ML estimates for known or invented materials (not simulated directly).

Crystal; Symmetry; Functional; Modulus of rigidity [GPa]
hexagonal CrAs (chromium monoarsenide); P6₃/mmc; ML-r²SCAN+D4; 69
trigonal ScZnNaN₂; P3m1; ML-r²SCAN; 69